Machine-learning estimates for real and hypothetical materials (not first-principles results)

Calculations on tetragonal diantimony pentasulfide in P4_12_12, No. 92 with ML-DFT (r2SCAN) yield a Fröhlich coupling constant α for holes of 2.40.